Dy2Pd2In (P4/mbm) | ML-r²SCAN | E_f -0.96 eV/atom